Within ML-r²SCAN+rVV10, ordered Mg0.5Hg0.5Te (Pmn21) is found to have a shear modulus of 12.7 GPa.